Estimated by a model fitted to DFT

With ML-estimated r2SCAN+rVV10, we obtain for Pm-3m BaNbO3(100) on Pnnm In4Se3(010) (remark: this method failed a lab check: work of separation) a work per unit area to separate the interface into two free surfaces of 0.63 J/m².
Calculations on Fm-3m ScSe(100) on C2/m Ni3Sn4(001) with ML-estimated r2SCAN+rVV10 yield a work per unit area to separate the interface into two free surfaces of 1.31 J/m².
Calculations on the orthorhombic Zr₂Se(100)/B2 HoMg(110) interface with ML-estimated r2SCAN+rVV10 yield a work per unit area to separate the interface into two free surfaces of 1.75 J/m².
With ML-estimated r2SCAN+rVV10, we obtain for the tetragonal MoSi₂(001)/rhombohedral Th₃N₄(0001) interface (remark: this method failed a lab check: work of separation) a work per unit area to separate the interface into two free surfaces of 2.28 J/m².